Surrogate-model predictions for real and hypothetical materials:

ML-HSE06 gives a-Al-La-Ti-O (cation ratio Al:La:Ti = 59:23:18) (remark: a learned potential made the glass) a predicted energy gap including band tails of 4.79 eV. ML-HSE06 predicts that amorphous germanium-antimony-selenium (32 at.% Ge, 5 at.% Sb and 63 at.% Se) (remark: a learned potential made the glass) has a predicted band gap (tail states excluded) of 2.12 eV. ML-r2SCAN+D3 gives amorphous silicon-antimony-tellurium (13 at.% Si, 64 at.% Sb and 23 at.% Te) (remark: a learned potential made the glass) a predicted band gap (tail states excluded) of 0.99 eV. ML-HSE06 predicts that amorphous germanium-arsenic-selenium-sulfur (21 at.% Ge, 38 at.% As, 12 at.% Se and 29 at.% S) (remark: a learned potential made the glass) has a predicted band gap (tail states excluded) of 2.08 eV. ML-r2SCAN gives a-Si-La-Ta-Al-O (cation ratio Si:La:Ta:Al = 40:32:24:4) (remark: a learned potential made the glass) a predicted energy gap including band tails of 4.19 eV. ML-r2SCAN predicts that a-Al18.5Si16.2Ti3O54.9N7.5 (remark: a learned potential made the glass) has a predicted energy gap including band tails of 2.58 eV. ML-HSE06 gives amorphous Si90Mg10 oxide (remark: a learned potential made the glass) a predicted energy gap including band tails of 5.90 eV. ML-HSE06 predicts that amorphous Y-doped SiO2 (12 cation % Y) (remark: a learned potential made the glass) has a predicted energy gap including band tails of 6.11 eV. ML-r2SCAN+D3 gives amorphous arsenic-selenium (35 at.% As and 65 at.% Se) (remark: a learned potential made the glass) a predicted band gap (tail states excluded) of 1.67 eV. ML-HSE06 predicts that a-Te-La-O (cation ratio Te:La = 73:27) (remark: a learned potential made the glass) has a predicted energy gap including band tails of 3.74 eV. ML-HSE06 predicts that amorphous silicon-arsenic-selenium (5 at.% Si, 13 at.% As and 82 at.% Se) (remark: a learned potential made the glass) has a predicted band gap (tail states excluded) of 2.24 eV. ML-r2SCAN gives a-Si21.1Ta10.2Y5.1O40.1N23.5 (remark: a learned potential made the glass) a predicted energy gap including band tails of 2.66 eV. ML-r2SCAN predicts that a-Si20.5Al17.5O51.5N10.5 (remark: a learned potential made the glass) has a predicted energy gap including band tails of 3.77 eV. ML-HSE06 predicts that amorphous tantalum-germanium-arsenic-tellurium-selenium (16 at.% Ta, 13 at.% Ge, 18 at.% As, 14 at.% Te and 39 at.% Se) (remark: a learned potential made the glass) has a predicted band gap (tail states excluded) of 1.86 eV. ML-HSE06 predicts that amorphous Ga44Sr28Ta28 oxide (remark: a learned potential made the glass) has a predicted energy gap including band tails of 4.83 eV. ML-HSE06 predicts that amorphous Pd81Mg19 oxide (remark: a learned potential made the glass) has a predicted energy gap including band tails of 3.36 eV. ML-HSE06 gives a-Si32.9Sc4.9O40.4N21.8 (remark: a learned potential made the glass) a predicted energy gap including band tails of 4.28 eV. ML-HSE06 predicts that amorphous gallium-germanium-selenium-sulfur (13 at.% Ga, 28 at.% Ge, 9 at.% Se and 50 at.% S) (remark: a learned potential made the glass) has a predicted band gap (tail states excluded) of 2.58 eV. ML-HSE06 gives amorphous Ge22Ga5Te73 (remark: a learned potential made the glass) a predicted band gap (tail states excluded) of 1.25 eV. ML-HSE06 gives a-La-Al-Si-O (cation ratio La:Al:Si = 55:28:17) (remark: a learned potential made the glass) a predicted energy gap including band tails of 5.33 eV. ML-HSE06 predicts that a-Si27.4Y4.3La3.9O59.3N5.2 (remark: a learned potential made the glass) has a predicted energy gap including band tails of 5.09 eV. ML-r2SCAN+D3 predicts that amorphous germanium-antimony-selenium (18 at.% Ge, 20 at.% Sb and 62 at.% Se) (remark: a learned potential made the glass) has a predicted band gap (tail states excluded) of 1.69 eV. ML-r2SCAN gives a-Si-Al-La-O (cation ratio Si:Al:La = 63:25:12) (remark: a learned potential made the glass) a predicted energy gap including band tails of 4.35 eV. ML-r2SCAN predicts that a-Ge25.9Al13.4O38.2N22.5 (remark: a learned potential made the glass) has a predicted energy gap including band tails of 2.79 eV. ML-r2SCAN+D3 gives amorphous germanium-selenium-sulfur (26 at.% Ge, 43 at.% Se and 31 at.% S) (remark: a learned potential made the glass) a predicted band gap (tail states excluded) of 2.01 eV. ML-HSE06 gives a-Al-Si-Y-O (cation ratio Al:Si:Y = 48:43:9) (remark: a learned potential made the glass) a predicted energy gap including band tails of 5.65 eV. ML-HSE06 predicts that a-Si28.6Ta5.8La1.8O42.8N21.1 (remark: a learned potential made the glass) has a predicted energy gap including band tails of 3.51 eV. ML-r2SCAN predicts that a-Si25.5Sc5.2Ta3.7Ti3O39.4N23.1 (remark: a learned potential made the glass) has a predicted energy gap including band tails of 2.29 eV. ML-HSE06 gives amorphous silicon-tellurium (19 at.% Si and 81 at.% Te) (remark: a learned potential made the glass) a predicted band gap (tail states excluded) of 1.47 eV. ML-HSE06 predicts that amorphous gallium-germanium-antimony-tellurium (22 at.% Ga, 26 at.% Ge, 17 at.% Sb and 35 at.% Te) (remark: a learned potential made the glass) has a predicted band gap (tail states excluded) of 1.44 eV. ML-HSE06 gives amorphous silicon-arsenic-tellurium-selenium (4 at.% Si, 31 at.% As, 21 at.% Te and 44 at.% Se) (remark: a learned potential made the glass) a predicted band gap (tail states excluded) of 1.89 eV. ML-r2SCAN+D3 predicts that amorphous arsenic-antimony-selenium (35 at.% As, 20 at.% Sb and 45 at.% Se) (remark: a learned potential made the glass) has a predicted band gap (tail states excluded) of 1.45 eV.